Li5HCl2 in R-3m
functional: ML-HSE06
optical index n: 1.78

Ho₂O₂Se in P3̄m1, no. 164
functional: ML-r2SCAN
optical index n: 2.28

TlNiMo₂O₈ in Pnma, no. 62
functional: ML-r²SCAN+U and HSE06
optical index n: 1.99

Sm6MgGe2S14 in P3
functional: ML-r²SCAN, of the electrons alone, at long wavelengths
optical index n: 2.58

NaYMgSeO₆ in Cmce, no. 64
functional: ML-HSE06
optical index n: 1.83

Cs3TaNb3TlO8F8 in P2/c
functional: ML-r²SCANh, of the electrons alone, at long wavelengths
optical index n: 1.79

Sr₃LaSnAlO₈ in Amm2, no. 38
functional: ML-r²SCAN+U and HSE06
optical index n: 1.91

LaVO₄ in Cmcm, no. 63
functional: ML-r2SCAN
optical index n: 1.90

CaZn2(AsS4)2 in P21/c
functional: ML-HSE06
optical index n: 2.17

K₂CuBi₂AuSe₆ in C2/c, no. 15
functional: ML-HSE06
optical index n: 3.17

Li25PdTe13 in Pmmm
functional: ML-r2SCAN
optical index n: 2.47

SrMg₃GeN₄ in Cm, no. 8
functional: ML-r²SCANh, of the electrons alone, at long wavelengths
optical index n: 2.22

Ti₂Ir₂InSb in I4̄2d, no. 122
functional: ML-r2SCAN
optical index n: 4.44

ScAlCO in R3̄m, no. 166
functional: ML-r2SCAN
optical index n: 2.78

Pa₉Ta₁₈S₃₄O₁₇ in P1̄, no. 2
functional: ML-HSE06
optical index n: 3.21

Sr₅Nb₄O₁₅ in P6₃, no. 173
functional: ML-r2SCAN
optical index n: 2.09